Estimates for ideal, clean interfaces

compound  functional  remark  W_sep [J/m^2]
MgCl2 (0001) (P-3m1) with a BeSe (111)A (F-43m) overlayer  ML-predicted r2SCAN+rVV10  -  0.25
CdS (0001)A (P63mc) with a Pt2Te3 (0001) (R-3m) overlayer  ML-predicted r2SCAN+rVV10  this method failed a lab check: work of separation  0.35